Approximate values from a learned model

[ML-r²SCAN with HSE06's shift] non-crystalline Te0.66B0.19Zn0.15O1.755 (remark: a learned potential made the glass; this method failed a lab check): refractive index at 633 nm = 2.059
[ML-r²SCAN with HSE06's shift] non-crystalline SiMgOxNy (Si:Mg = 89:11, O:N = 58:42) (remark: a learned potential made the glass; this method failed a lab check): refractive index at 633 nm = 1.732